Machine-learning estimates, not calculations

When a Fd-3m ScNi2(110)/Pm-3m PrCd(111) stack is calculated with ML-predicted r²SCAN+rVV10, the work of interfacial separation is 2.89 J/m².
When a P6/mmm BaAg5(0001)/R-3m Bi(0001) stack is calculated with ML-predicted r²SCAN+rVV10, the work of interfacial separation is 0.87 J/m².